Learned estimates of DFT results for known or invented materials (not simulated directly).

[ML-r2SCAN meta-GGA] Sr2Pd3O8 [C2/m]: average electron effective mass = 2.43 m_0
[ML-r2SCAN+rVV10] non-crystalline Al2O3-TiO2-ZrO2 (22.2 mol% TiO2 and 6.8 mol% ZrO2, balance Al2O3) (remark: a learned potential made the glass): gravimetric density = 3.42 g/cm^3
[ML-r2SCAN+U] trigonal TlCu3O2 [P-3m1], T/K = 300: lattice thermal conductivity κ_pure of isotopically pure material = 0.98 W/m-K
[ML-HSE06 with spin–orbit coupling] interface of AlxGa1−xAs (x = 0.4375) with InxAl1−xP (x = 0.375) (substrate: GaP(001)) (remark: this method failed a lab check): conduction band offset of In0.375Al0.625P with respect to Al0.4375Ga0.5625As = -0.30 eV
[ML-r2SCAN meta-GGA] amorphous Fe60Ni28P12 (remark: a learned potential made the glass; the modulus is about 15% above a fully relaxed glass's): Young's modulus E = 138 GPa
[ML-r2SCAN meta-GGA] (310) tetragonal La3Si2 surface [P4/mbm]: specific surface energy = 0.98 J m⁻²
[ML-r2SCAN meta-GGA] HfC2O5 [P1]: mh* = 2.45 m_0
[ML-r2SCAN meta-GGA] 6H-SiC(000-1)/Mg2Cu interface: interface energy per unit area = 1.44 J m⁻²
[ML-r2SCAN meta-GGA] Sc3RuTi [Amm2]: estimated Eg = 0.00 eV
[ML-r2SCAN meta-GGA] crystalline Re3W/a-Al2O3 gate stack (remark: a learned potential made the glass; this method failed a lab check): WF_eff = 4.63 eV
[ML-r2SCAN meta-GGA] monoclinic Mo2Al8Si [C2/m]: B0 = 130 GPa
[ML-r2SCAN meta-GGA] monoclinic WMoO6 [P21/c], V_O^{0} center, O-rich: E_form = 2.70 eV
[ML-r2SCAN meta-GGA] (11-2) monoclinic CuScSe2 surface [C2/m]: VBM depth below vacuum = 5.04 eV
[ML-r2SCAN+U] monoclinic MnSnVO6 [P21]: mh* = 2.90 m_0
[ML-r2SCAN meta-GGA] monoclinic TaNb4Au [P2/m], Ta–Au antisite pair, charge: 0: energy required to interchange two atoms on nearby lattice sites = 0.05 eV
[ML-r2SCAN meta-GGA] C5H4BrNO3 [Pna21], neutral Br vacancy, Br-rich: E_form = 1.73 eV
[ML-HSE06 with spin–orbit coupling] interface of GaAs1−xSbx (x = 0.875) with In0.25Al0.5625Ga0.1875As (substrate: GaAs(001)) (remark: this method failed a lab check): conduction band offset of In0.25Al0.5625Ga0.1875As with respect to GaAs0.125Sb0.875 = 0.08 eV
[ML-r2SCAN meta-GGA] crystalline HfZr/a-Al2O3 gate stack, with 4.5 O/nm² at the interface (remark: a learned potential made the glass; this method failed a lab check): WF_eff = 3.57 eV
[ML-r2SCAN meta-GGA] (100) monoclinic La4N2Se3 surface [C2/c], from the bulk band edges: VBM depth below vacuum = 5.27 eV
[ML-HSE06 with spin–orbit coupling] interface of Si1−xGex (x = 0.96875) with Si1−xGex (x = 0.75) (substrate: Si(001)) (remark: this method failed a lab check): conduction band offset of Si0.25Ge0.75 with respect to Si0.03125Ge0.96875 = -0.10 eV
[ML-r2SCAN meta-GGA] NbIrB3 [Cmcm], (010) surface: specific surface energy = 1.96 J m⁻²
[ML-r2SCAN meta-GGA] O-terminated diamond(111)/Ni interface: interface energy per unit area = -2.07 J m⁻²
[ML-r2SCAN meta-GGA] hexagonal Cr [P63/mmc], single iron impurity atom: ΔH_sol (elemental solute reference) = 0.46 eV
[an ML model of the study of a defect (r2SCAN, against HSE06's band edges)] monoclinic Ba2LaCrO6 [C2/m], V_O center (remark: further charges may be stable): defect formation energy at mid-gap under the most favorable growth conditions = -0.86 eV